| crystal | space group | system | functional | remark | result |
|---|---|---|---|---|---|
| cesium niobium nitride CsNbN2 | No. 227 | (111) surface | ML-r2SCAN+rVV10 | - | VBM depth below vacuum 2.6 eV |
| intermetallic NaBe2 | No. 191 | - | ML-r2SCAN+rVV10 | - | G-modulus 27 GPa |
| BaSrInTaO6 | P-6m2 | - | ML-r2SCAN, quasi-harmonic to first order | - | mean linear thermal expansion coefficient at 300 K from r2SCAN 9 ×10⁻⁶ K⁻¹ |
| CdInPSe | R3m | P on Se's site | ML-r2SCAN+rVV10 with HSE06 band edges | further charges may be stable | charge-state transition level (-/0) referenced to the VBM 0.1 eV |
| amorphous Ti0.7Pr0.3O1.35N0.34 on GaN | - | - | ML-r2SCAN with hybrid band edges | a learned potential made the glass; this method failed a lab check; 4f levels left out | barrier height for electrons going from the semiconductor to the insulator 0.6 eV |
| copper germanide Cu3Ge | No. 194 | (10-10) surface | ML-r²SCAN | - | E_ads(H) from r2SCAN -0.2 eV |
| NiAl(110) on Sr-ended SrSnO3(010) (orthorhombic perovskite structure) | - | - | ML-r2SCAN+rVV10 | this method failed a lab check | work of separation (WoS) 1.0 J/m² |
| Li2Ge2Se5 | No. 26 | - | ML-r2SCAN+rVV10 | - | B0 26 GPa |
| copper (111) coating on brookite-structured titanium dioxide (001) | - | - | ML-r2SCAN+rVV10 with HSE06 band edges | - | electron barrier height 0.5 eV |
| (201)-oriented Sc6Sb5Se surface | No. 12 | - | ML-BEEF-vdW, on RPBE's structures | - | adsorption energy ΔE_N calculated with the BEEF-vdW functional 0.3 eV |
| Ca2TeF2 | No. 13 | at 300 K | ML-r²SCAN | - | phonon thermal conductivity of the isotopically pure crystal 2.6 W/(m·K) |
| InGeS | R-3m | (11-23) surface | ML-r²SCAN | - | r2SCAN-calculated adsorption energy E_ads for HCOO -1.3 eV |
| 1L-α-In2Se3 (octahedral indium down)/nickel monoaluminide (110) | - | - | ML-r2SCAN+rVV10 | - | unrelaxed W_sep 2.3 J/m² |
| thallium bismuth oxide TlBiO3 | No. 62 | - | ML-r2SCANh | - | static dielectric constant 45 |
| amorphous Si59Ti41 oxide | - | - | ML-HSE06 | a learned potential made the glass | estimated band gap Eg including band-tail states 4.6 eV |
| MgAs2O6 | No. 193 | - | ML-r²SCAN | - | hole effective mass 3.1 m0 |